Surrogate-model predictions for real and hypothetical materials

- TmPt5Se2 (I4/mmm, No. 139): ML-r²SCAN+rVV10 shear modulus 38.9 GPa
- cubic CaSe (100) covered by cubic LiBr (100): ML-r²SCAN+rVV10 (remark: this method failed a lab check) work of separation 0.48 J/m²
- ScAgRb2Cl6 (Fm-3m, No. 225): ML-r²SCAN+rVV10 hole mass 1.22 m_e
- Sr3SeF3 (R-3, No. 148): ML-DFT (r2SCAN) hole mass 5.7 m_e